These notes report only estimates from a machine-learned model of what the named methods would give, not calculations or measurements. Some random noise has been added.

System: ZrN (001) covered first with N at a dose of 1.3e15 cm^-2 and then with W (110) (remark: not checked against measurements); functional: ML-predicted r2SCAN meta-GGA; relaxed work of separation (cost per unit area of detaching the film, with the impurity on the more favourable face): 2.6 J m⁻².
The table lists the ML-predicted HSE06 hybrid DFT binding energy (positive if they attract) (between neutral defects) for Ca on Mo's site next to interstitial Zn in 2H-MoS2 (P63/mmc) as 2.04 eV.
Based on ML-predicted HSE06 hybrid DFT, the trapping energy (energy released when the neutral cluster binds one more neutral interstitial) for the Au interstitial held at a vacancy with one Zn on neighbouring lattice sites in diamond cubic Si (Fd-3m) is estimated at 5.0 eV.
At the ML-predicted r2SCAN meta-GGA level, the segregation energy (negative when the best interface site is more stable than a site inside the semiconductor) for a substitutional Sb atom at the interface that Si (111) forms with Mo3P (remark: an idealized interface) is about -0.7 eV.
Next is cobalt at an interstitial site neighboring an oxygen vacancy in cuprite Cu2O, where ML-predicted HSE06 hybrid DFT puts the E_bind (neutral defects, positive = bound) at about 1.1 eV.
In the case of an overlayer of Ta (110) on β-gallia-structured Al2O3 (100) with a sheet density of 1.2e15 S atoms per cm² at the buried interface (remark: not checked against measurements), the relaxed separation work (lower of the values for leaving the impurity on the film or on the substrate) from ML-predicted r2SCAN meta-GGA is about 0.16 J m⁻².
Within the ML-predicted r2SCAN meta-GGA approximation, the segregation energy (final minus initial energy as the dopant leaves the semiconductor interior for the best interface site) for a single Au interstitial at the buried interface of Ni2Ge-covered Ge (110) (remark: an idealized interface) takes the value -1.9 eV.
When a film of Sn (100) on PtSi (111) with Si at an areal density of 4.5 nm^-2 at the interface (remark: not checked against measurements) is treated with ML-predicted r2SCAN meta-GGA, the interfacial work of separation is about 1.12 J m⁻².
According to ML-predicted HSE06 hybrid DFT, the binding energy (positive if they attract) (between neutral defects) for a defect pair of phosphorus at the sulfur position and oxygen at the sulfur position in 2H-WS2 equals about 0.2 eV.
For the Bi (0001)/Ta-terminated Ta2AlC (0001) interface with H at 0.43 monolayer coverage (remark: this method has passed no lab check, and failed one on pairs that react), we find the ML-predicted r2SCAN+rVV10 interfacial work of separation to be about 1.6 J m⁻².
Property: binding energy (isolated defects minus complex) for neutral defects; system: the Cu interstitial neighboring the F interstitial (Cu_{i}–F_{i}) in bromellite (beryllium monoxide); ML-predicted HSE06 hybrid DFT value: 6.7 eV.
Using ML-predicted r2SCAN+rVV10, we find that the interfacial work of separation (both surfaces relaxed, impurity retained by the one that binds it more strongly) for an interface holding 6.2e14 atoms/cm² of S between Ru (0001) and C54-structured TiSi2 (010) (remark: this method has passed no lab check, and failed one on pairs that react) is about 2.4 J m⁻².
With the ML-predicted HSE06 hybrid DFT functional, the trapping energy (energy released when the neutral cluster binds one more neutral interstitial) for the defect in diamond cubic Si (Fd-3m) made by adding a single O interstitial to the Mg3V cluster works out to 3.3 eV.
Our ML-predicted r2SCAN+rVV10 estimate of the work of separation (relaxed separated slabs minus the joined interface, per unit area, with the impurity on its preferred side) for Pb (001) on RhSi (110) with H at a coverage of 1.44 ML trapped beneath the film (remark: this method has passed no lab check, and failed one on pairs that react) is about 0.5 J m⁻².
In the ML-predicted HSE06 hybrid DFT description of a defect pair in 1L-MoS2 with one As atom in place of a host S atom next to F occupying one S site (remark: all defects neutral), the defect-pair binding energy is 1.88 eV.
